Crystal  Space group  Functional  Result
TiCoNiCu  Pmmm, orthorhombic  ML-r2SCAN  plasma frequency 2.70 eV
V3IrPd6Pt  Pm-3, cubic  ML-r2SCAN  plasma frequency 2.98 eV
LuIr3B2  P6/mmm, hexagonal  ML-r2SCAN  plasma frequency 4.49 eV
PdPtAu  P-3m1, trigonal  ML-r2SCAN  plasma frequency 6.08 eV
CsSiC3  P-3m1, trigonal  ML-r2SCAN  plasma frequency 3.48 eV
ZnIrSe4  R-3  ML-r2SCAN+rVV10  plasma frequency 2.27 eV
LaRh2GeP  C2/m, monoclinic  ML-r2SCAN  plasma frequency 2.95 eV
La2NiMg3  Cmmm, orthorhombic  ML-r2SCAN  plasma frequency 3.02 eV
TmFeC2  Amm2  ML-r2SCAN  plasma frequency 2.39 eV
Zr6Ru7Al16  Fm-3m, cubic  ML-r2SCAN  plasma frequency 2.25 eV
NbAl7Te3Pd29  P4/mmm  ML-r2SCAN  plasma frequency 2.64 eV
Nb2TcB2  I41/amd  ML-r2SCAN  plasma frequency 3.69 eV
Ti3HfO  C2/m, monoclinic  ML-r2SCAN  plasma frequency 2.46 eV
La2Y4Co2Ag3  C2/c, monoclinic  ML-r2SCAN  plasma frequency 1.98 eV
Pt7MgLa2  I4/mmm, tetragonal  ML-r2SCAN  plasma frequency 3.50 eV
Ta4Co2C5  C2/m, monoclinic  ML-r2SCAN, from the Fermi surface  mean plasma frequency 2.50 eV
Ti2Pd3Hf3  Pmm2, orthorhombic  ML-r2SCAN  plasma frequency 2.85 eV
Zr5Ir6In  Immm, orthorhombic  ML-r2SCAN  plasma frequency 3.76 eV
LiMg2Be12Al3Ni6  P21/m  ML-r2SCAN  plasma frequency 4.00 eV
Hf3Sc4InMoRu3  R-3m, rhombohedral  ML-r2SCAN  plasma frequency 3.13 eV
TiMg5Fe6  Immm  ML-r2SCAN  plasma frequency 3.35 eV
LaFeCuIr5  P4/m, tetragonal  ML-r2SCAN  plasma frequency 2.65 eV
Ni5ZnGa3  P63/mcm, hexagonal  ML-r2SCAN  plasma frequency 4.53 eV
Y2Si5NiRh2  Ibam, orthorhombic  ML-r2SCAN  plasma frequency 3.21 eV
TiRhAl  Cmcm, orthorhombic  ML-r2SCAN  plasma frequency 3.05 eV
LaMg3GaPt3  Pm, monoclinic  ML-r2SCAN  plasma frequency 4.10 eV
HfZr3Al8  P3m1, trigonal  ML-r2SCAN  plasma frequency 1.95 eV
SeTiC2  P-6m2, hexagonal  ML-r2SCAN  plasma frequency 2.47 eV
Nb3Cr2Ru  P4/mmm, tetragonal  ML-r2SCAN  plasma frequency 5.03 eV
Sc4Ta5Mn4SnPd4  P4/mmm, tetragonal  ML-r2SCAN  plasma frequency 2.92 eV
Cu2AgIr15  P-62c, hexagonal  ML-r2SCAN  plasma frequency 4.83 eV
SrLa4Mg5  P4/mmm, tetragonal  ML-r2SCAN  plasma frequency 2.62 eV